{"compound": "SrRh2Si2", "space_group": "I4/mmm", "method": "ML-r²SCAN", "mean sound velocity vm [km/s]": 3.68}
{"compound": "BaSrAu10", "space_group": "Pmmm", "method": "ML-r²SCAN", "mean sound velocity vm [km/s]": 1.53}